Machine-learning estimates for real and hypothetical materials (not calculations):

| Formula | Theory | Interface energy [J/m^2] |
|---|---|---|
| YGe on InAs(001) | ML-r2SCAN | -0.4 |
| HfPd3 on c-BN(001) | ML-r2SCAN | 4.4 |
| Tm on AlN(0001) | ML-r2SCAN | -0.1 |
| CoAl contact on GaN (000-1) | ML-r2SCAN | 1.1 |